Properties predicted by machine learning for real and hypothetical materials:

Calculations on the interface of Sn₀.₁₂₅Ge₀.₈₇₅ with Cd₀.₀₆₂₅Mg₀.₉₃₇₅S₀.₈₁₂₅Se₀.₁₈₇₅, (001) orientation, at the in-plane lattice constant of InP with ML-HSE06 with spin–orbit coupling (remark: this method failed a lab check) yield a VBM of Ge₀.₈₇₅Sn₀.₁₂₅ relative to Cd₀.₀₆₂₅Mg₀.₉₃₇₅S₀.₈₁₂₅Se₀.₁₈₇₅ of 2.37 eV.

With ML-r2SCAN+rVV10, we obtain for Si₀.₈₃Mg₀.₁₇O₁.₂₈₆N₀.₃₆₃ glass (remark: a learned potential made the glass) a gravimetric density of 2.59 g/cm^3.